We used a machine-learned model to estimate what the named method would give for every value below; these are not calculations or measurements. Some random noise has been added.

Estimated r2SCAN | an interface between Ti3Sb and Si(001) containing the Mo_i defect (remark: an idealized interface) | segregation energy (negative when the best interface site is more stable than a site inside the semiconductor) | -1.60 eV
We consider a single Ni interstitial adjacent to Ba substituting for Ca in CaF2 (Fm-3m) (remark: all defects neutral), for which the estimated HSE06 pair binding energy is 0.8 eV.
Estimated r2SCAN relaxed work of separation (cost per unit area of detaching the film, with the impurity on the more favourable face) for the Cr(110)/Si2N2O(110) (sinoite structure) boundary decorated with Cl at an areal density of 5.9 nm^-2 (remark: not checked against measurements): 0.0 J/m2.
For the 1NN complex of H on the N sublattice with a single Ta interstitial in AlN, the defect binding energy (pair and separate parts all uncharged, positive means bound) expected from estimated HSE06 is about 3.2 eV.
Estimated r2SCAN interfacial work of separation for the Au(111)/AlF3(01-12) (rhombohedral trifluoride structure) interface with H at 13.9 atoms per nm² (remark: not checked against measurements): 0.1 J/m2.
For a system consisting of interstitial Li at the Si(001) face beneath a layer of amorphous SnO2 (remark: an idealized interface; a learned potential made the glass), the estimated r2SCAN bulk-to-interface segregation energy is -2.2 eV.
Question: For a layer of CuAu(101) on a substrate of MoB(112) (α-MoB structure) with Mg at a dose of 9.1e14 cm^-2 sandwiched between them (remark: not checked against measurements), what is the separation energy per unit area (after relaxation, impurity kept on the side that minimizes the energy) in estimated r2SCAN? Answer: about 2.1 J/m².
We report the estimated r2SCAN segregation energy (negative when the best interface site is more stable than a site inside the semiconductor) for Al at a site normally held by Si at the buried interface of amorphous Y2O3-covered SiGe(001) (remark: an idealized interface; a learned potential made the glass) as about -0.6 eV.
Evaluating the neutral binding energy (referenced to the two isolated neutral defects, positive if pairing is favoured) for a pair of adjacent defects in fluorite CaF2 comprising an extra H atom between lattice sites and the N_i defect with estimated HSE06 gives 6.2 eV.
[estimated HSE06] The pairwise binding energy for the 1NN complex of Bi occupying one Se site with the Fe-on-W substitution in monolayer WSe2 (remark: all defects neutral) is 1.32 eV.
For a complex of Na substituting for Si and one C atom in an interstitial position at nearest-neighbour separation in SiGe, ordered as zinc blende (the real alloy is random) (remark: all defects neutral), the defect-pair binding energy at the estimated HSE06 level of theory is about 2.53 eV.
At the estimated r2SCAN+rVV10 level, the work of separation (relaxed separated slabs minus the joined interface, per unit area, with the impurity on its preferred side) for Cu(111) on ZrO2-ended BaZrO3(001) (cubic perovskite structure) with an amount of B equivalent to 0.10 ML trapped beneath the film (remark: this method failed a lab check: a work of adhesion's change between two substrates) is about 1.66 J/m2.
